Surrogate-model predictions

ML-estimated r2SCAN meta-GGA gives ruthenium hopping between interstitial positions in 3C-SiC (charge state 0) a migration barrier of 2.28 eV.
surrogate r2SCAN meta-GGA gives vacancy-mediated lutetium diffusion on the aluminum sublattice in corundum Al<sub>2</sub>O<sub>3</sub> (charge state -3) a migration barrier of 2.56 eV.
ML-r2SCAN meta-GGA predicts that vacancy-mediated calcium diffusion on the zirconium sublattice in monoclinic ZrO<sub>2</sub> (charge state -6) has a migration barrier of 2.5 eV.
estimated HSE06 hybrid DFT gives lanthanum hopping between interstitial positions in CdTe (charge state +1) a migration barrier of 1.03 eV.